{"formula": "Zn2P2S", "sg": "I-4m2, #119", "xc": "ML-r2SCAN meta-GGA", "electron effective mass [electron masses]": 0.4}
{"formula": "NiNb", "sg": "P4/mmm, #123", "case": "Ni–Nb antisite pair, charge: 0", "xc": "ML-r2SCAN meta-GGA", "energy to exchange two nearby atoms [eV]": 1.3}
{"formula": "Os(0001) bonded to AlF3(01−12) (rhombohedral trifluoride structure)", "xc": "ML-r²SCAN+rVV10 with HSE06 band edges", "electron barrier [eV]": 2.4}
{"formula": "hydrohalite (NaCl·2H2O)", "xc": "ML-r2SCAN meta-GGA", "mean linear thermal expansion at 300 K [ppm/K]": 28}
{"formula": "Hg3La", "sg": "I4/mmm, #139", "xc": "ML-r2SCAN meta-GGA", "predicted band gap [eV]": 0.0}
{"formula": "Bi4Sb12Te21S3", "sg": "P-1", "xc": "ML-r²SCAN+rVV10", "predicted band gap [eV]": 0.6}
{"formula": "Au4Pd4Zn7TiCa3", "sg": "P-3m1, #164", "xc": "ML-r2SCAN meta-GGA", "plasma frequency [eV]": 3.8}
{"formula": "Rb3POS3", "sg": "Pnma", "xc": "ML-r2SCAN meta-GGA", "shear modulus [GPa]": 8}
{"formula": "YTbH2S4", "sg": "P21/m, #11", "case": "Sr_H center, in the growth that favours it most", "xc": "ML-r²SCAN+rVV10 with HSE06 band edges", "remark": "further charges may be stable", "formation energy with Fermi level in mid gap [eV]": 2.2}
{"formula": "Zn6Al3Lu2Gd", "sg": "Fmmm, #69", "xc": "ML-r2SCAN meta-GGA", "plasma frequency [eV]": 4.0}
{"formula": "aluminum selenite (Al2(SeO3)3)", "sg": "P63/m, #176", "case": "(10-10) slab, from the bulk band edges", "xc": "ML-r2SCAN meta-GGA", "ionization energy [eV]": 8.2}
{"formula": "amorphous As85Al15 oxynitride with 19% N", "xc": "ML-r2SCAN meta-GGA", "remark": "a learned potential made the glass", "formation energy [eV/atom]": -1.7}
{"formula": "largely disordered PtPd on amorphous ZrO2 with 7 O/nm² between them", "xc": "ML-r2SCAN meta-GGA", "remark": "a learned potential made the glass", "unrelaxed work of separation [J/m²]": 1.9}
{"formula": "Cr9CoCa10O40", "sg": "I-4m2, #119", "case": "neutral V_O center, O-rich", "xc": "ML-r²SCAN+U", "formation energy [eV]": 0.2}
{"formula": "Nb3TiBa4O12", "sg": "Im-3m, #229", "xc": "ML-r²SCAN+U", "bulk modulus [GPa]": 180}
{"formula": "In0.375Ga0.625As–Al0.6875Ga0.3125As0.5P0.5 heterointerface, (001) orientation, at the in-plane lattice constant of AlP0.8125Sb0.1875", "xc": "ML-HSE06 + SOC", "remark": "this method failed a lab check", "hole barrier from the first layer into the second [eV]": 0.8}
{"formula": "boron nitride (BN)", "sg": "P63mc, #186", "case": "O_N center, in the growth that favours it most", "xc": "ML-r²SCAN with HSE06 band edges", "remark": "further charges may be stable", "formation energy with Fermi level in mid gap [eV]": 1.9}
{"formula": "glassy As6Se61Te33", "xc": "ML-r²SCAN+rVV10", "remark": "a learned potential made the glass", "density [g/cm³]": 4.9}
{"formula": "Pb4GaHf9(1 0 3) surface", "sg": "I4/mcm, #140", "xc": "ML-r2SCAN meta-GGA", "work function [eV]": 3.9}
{"formula": "NiMnB2O6", "sg": "R-3c, #167", "xc": "ML-HSE06 hybrid DFT", "predicted band gap [eV]": 3.1}
{"formula": "Co(0001)–ML TiS3 interface", "xc": "ML-r²SCAN+rVV10 with HSE06 band edges", "remark": "this method failed a lab check", "electron barrier [eV]": 0.1}
{"formula": "tetragonal SnO2(110) on tetragonal PtS(110)", "xc": "ML-r²SCAN+rVV10 with HSE06 band edges", "valence offset (film less substrate) [eV]": -2.4}
{"formula": "glassy 62.5MgO–13.6Al2O3–13.6SiO2–10.2TiO2 (mol%)", "xc": "an ML model of a learned potential", "density [g/cm³]": 3.0}
{"formula": "a-Hf0.6Ti0.4O2/GaN interface", "xc": "ML-r²SCAN with hybrid band edges", "remark": "a learned potential made the glass; this method failed a lab check", "electron barrier [eV]": 1.1}